Estimated by a model fitted to DFT

{"formula": "Pnma SrNbO3(100) on P63/mmc Mg(0001)", "xc": "ML-predicted r²SCAN+rVV10", "work of separation [J/m²]": 1.09}
{"formula": "cubic LaPb₃(110) on top of cubic TiRu(110)", "xc": "ML-predicted r²SCAN+rVV10", "work of separation [J/m²]": 2.39}